ML estimates for possibly hypothetical materials.

[ML-DFT (r2SCAN)] Sc5Ge3 in P63/mcm, neutral Sc vacancy, Sc-rich: defect formation enthalpy ΔHf = 2.42 eV
[ML-r2SCAN+rVV10] glassy Si0.74Al0.21Zr0.05O1.895 (remark: a learned potential made the glass): Young's modulus of elasticity = 73 GPa